Within ML-r2SCAN+rVV10 with HSE06 band edges, P on S's site in Nb2S9 in P-1 (in the growth that favours it most) (remark: further charges may be stable) is found to have a ΔHf (EF = E_VBM + Eg/2) of 1.17 eV.

Within ML-r2SCAN+rVV10 with HSE06 band edges, the point defect Bi_P in MgSnAsP in I2₁2₁2₁ (in the growth that favours it most) (remark: further charges may be stable) is found to have a ΔHf (EF = E_VBM + Eg/2) of 1.17 eV.

Be on Al's site in CdAl4As4Se in R3m (in the growth that favours it most) was studied in ML-r2SCAN with HSE06 band edges (remark: further charges may be stable), where its ΔHf (EF = E_VBM + Eg/2) equals 0.19 eV.

Within ML-r2SCAN with HSE06 band edges, the point defect O_S in Cu₃VS₄ in P4̄3m (in the growth that favours it most) (remark: further charges may be stable) is found to have a ΔHf (EF = E_VBM + Eg/2) of 1.05 eV.

Within ML-r2SCAN with HSE06 band edges, the point defect Sᵢ in Rb₂Hg₇S₈ in P3̄m1 (in the growth that favours it most) (remark: further charges may be stable) is found to have a ΔHf (EF = E_VBM + Eg/2) of 0.80 eV.

Within ML-r2SCAN with HSE06 band edges, the point defect Co_Si in SiS₂ (silicon disulfide) in I4̄2d (in the growth that favours it most) (remark: further charges may be stable) is found to have a ΔHf (EF = E_VBM + Eg/2) of 1.20 eV.

Within ML-r2SCAN with HSE06 band edges, the point defect N_S in RuPS in P2₁/c (in the growth that favours it most) (remark: further charges may be stable) is found to have a ΔHf (EF = E_VBM + Eg/2) of 2.91 eV.

Within ML-r2SCAN with HSE06 band edges, N on O's site in MgGa2O4 in Fd-3m (in the growth that favours it most) (remark: further charges may be stable) is found to have a ΔHf (EF = E_VBM + Eg/2) of 2.74 eV.